These calculated values have been blurred a little, so none is exact

[approximate HSE06] alpha-quartz SiO2, N occupying one O site adjacent to one F atom in an interstitial position (remark: N_O–F_i can rearrange into a lower defect): 0/-1 thermodynamic level (from VBM) = 4.27 eV